Estimated by a model fitted to DFT

θ-Al2O3 [C2/m], As_Al-Mo_Al complex | ML-HSE06 | stabilization energy of the pair in As_Al(-2) + Mo_Al(0) → As_Al–Mo_Al(-2): 0.69 eV
monoclinic HfO2 [P21/c], one Na atom in an interstitial position and Ca on the Hf sublattice on neighbouring sites | ML-predicted HSE06 | binding energy for all-neutral constituents: 4.49 eV